Output of a DFT surrogate for known or invented materials (not simulated directly).

Calculations on trigonal Hf2Mg2ScCo4B10(2-1-12) (space group P31m, no. 157) with ML-DFT (r2SCAN) yield an electron work function of 4.15 eV.
Calculations on orthorhombic TaMgFe2OsGe(010) (space group Cmc2_1, no. 36) with ML-r2SCAN+rVV10 yield an electron work function of 3.91 eV.
Calculations on rhombohedral Mg14Zr4Ir2Pd(11-20) (space group R3c, no. 161) with ML-DFT (r2SCAN) yield an electron work function of 3.46 eV.
Calculations on monoclinic SnGe(110) (space group P2_1/m, no. 11) with ML-DFT (r2SCAN) yield an electron work function of 4.54 eV.
Calculations on orthorhombic PdMoO4(110) (space group Cmmm, no. 65) with ML-DFT (r2SCAN) yield an electron work function of 6.14 eV.
With ML-DFT (r2SCAN), we obtain for hexagonal Ca3AuAl3Ge2(10-10) (space group P-62m, no. 189) an electron work function of 2.74 eV.
Calculations on tetragonal Au2InGeTe4(213) (space group I-4, no. 82) with ML-DFT (r2SCAN) yield an electron work function of 4.85 eV.
With ML-DFT (r2SCAN), we obtain for orthorhombic BaCd4Ni2(001) (space group Cmmm, no. 65) an electron work function of 2.89 eV.
With ML-DFT (r2SCAN), we obtain for rhombohedral Sc3InB4(10-14) (space group R32, no. 155) an electron work function of 3.43 eV.
Calculations on the (111) surface of CaSN (space group P4/nmm) with ML-r2SCAN+rVV10 yield an electron work function of 3.74 eV.
With ML-r2SCAN+rVV10, we obtain for tetragonal Y5SiS4(100) (space group I4/m, no. 87) an electron work function of 2.58 eV.
Calculations on the (001) surface of Cr7Mg45 (space group C2/m) with ML-DFT (r2SCAN) yield an electron work function of 3.70 eV.
With ML-DFT (r2SCAN), we obtain for the (0001) surface of Mg3In11Pd4 (space group P-3m1) an electron work function of 4.04 eV.
With ML-DFT (r2SCAN), we obtain for orthorhombic V4WMo3(301) (space group Pmmm, no. 47) an electron work function of 4.40 eV.
With ML-DFT-PBEsol, we obtain for tetragonal LiZr2Zn4Ge(111) (space group P4/mmm, no. 123) an electron work function of 3.83 eV.
With ML-DFT (r2SCAN), we obtain for the (10-10) face of hexagonal tantalum hemicarbide (Ta2C) (space group P6_3mc, no. 186) an electron work function of 4.29 eV.